Neural-network predictions for possibly hypothetical materials (not simulated directly)

ML-r2SCAN+rVV10 predicts that K2Li6Sm3Sb3S7 (C2/m) (at T = 300 K) has an isotopically pure κ_ph of 2.3 W/m-K. ML-r2SCAN predicts that the copper lutetium sulfide CuLuS2 (I-42d) (temperature: 300) has an isotopically pure average lattice thermal conductivity at 300 K (r2SCAN, BTE) of 2.2 W/m-K. ML-r2SCAN predicts that the lutetium hafnium thorium oxide Lu4HfTh2O12 (C2/m) (temperature: 300) has an isotopically pure average lattice thermal conductivity at 300 K (r2SCAN, BTE) of 9 W/m-K. ML-r2SCAN+U predicts that CaNiAs2O7 (P-1) (at T = 300 K) has an isotopically pure κ_ph of 2.2 W/m-K. ML-r2SCAN+rVV10 gives CaMg4Bi6Se12S2 (P63/mmc) an isotopically pure average lattice thermal conductivity at 300 K (r2SCAN, BTE) of 1.3 W/m-K. ML-r2SCAN gives Ag2HgSiSe2S2 (C2) (at 300 K) an isotopically pure κ_ph of 0.3 W/m-K. ML-r2SCAN predicts that the lithium bismuth titanium oxide LiBiTiO4 (Cm) (at T = 300 K) has an isotopically pure κ_ph of 2.7 W/m-K. ML-r2SCAN+U gives YMo3(BO3)4 (R32) (at T = 300 K) an isotopically pure κ_ph of 4 W/m-K.